compound & symmetry & theory & abs. cross section per particle volume (small sphere in water, 700–1350 nm) [μm²/μm³] \\
\hline
HfO$_4$Se$_{12}$Ti$_7$ & Pm & ML-r²SCAN+rVV10 & 3.73 \\